Properties predicted by machine learning for possibly hypothetical materials

Calculations on the HfSiS(001)/BiGaO3(010) interface with ML-r2SCAN+rVV10 with HSE06 band edges (remark: this method failed a lab check) yield a Schottky barrier height for electrons of 2.10 eV.
With ML-r2SCAN+rVV10 with HSE06 band edges, we obtain for the Ta2Ni(101)/Gd3BiO3(20-1) interface (remark: this method failed a lab check; 4f levels left out) a Schottky barrier height for electrons of 0.81 eV.